According to ML-r2SCAN+rVV10, the (100) surface of NH4InI3 in Pmm2 has a surface energy γ of 0.18 J/m^2.
At the ML model of a learned potential level, amorphous Ga₀.₁₈As₀.₁₇S₀.₆₅ shows a density of 2.97 g/cm³.